Predictions of a model fitted to DFT (not calculations):

We ran ML-r2SCAN on β-Ga2O3(-201) with a Ni2B overlayer and found that its interface energy is 1.6 J/m². We ran ML-r2SCAN on Ge(111) with a Nb6C5 overlayer and found that its interface energy is 1.1 J/m². When Si(100) with a Lu overlayer is calculated with ML-r2SCAN, the interface energy is -1.8 J/m². We ran ML-r2SCAN on InGaAs2(110) with a Ta2Si overlayer and found that its interface energy is 1.4 J/m². When MgB2 on SiGe(110) is calculated with ML-r2SCAN, the interface energy is 0.9 J/m². We ran ML-r2SCAN on AlN(0001) with an Er3Si5 overlayer and found that its interface energy is 1.2 J/m². We ran ML-r2SCAN on ZrSi2 on GaN(0001) and found that its interface energy is 0.6 J/m². We ran ML-r2SCAN on CdTe(110) with a TaSn2 overlayer and found that its interface energy is 0.8 J/m². We ran ML-r2SCAN on N-terminated diamond(100) with a Ti5Si3 overlayer and found that its interface energy is 1.9 J/m². We ran ML-r2SCAN on GdSi2 on Ge(110) and found that its interface energy is -0.1 J/m². When Ta2Si on InAlP2(110) is calculated with ML-r2SCAN, the interface energy is 1.3 J/m². We ran ML-r2SCAN on 3C-SiC(100) with a Sc3RuC4 overlayer and found that its interface energy is 1.6 J/m².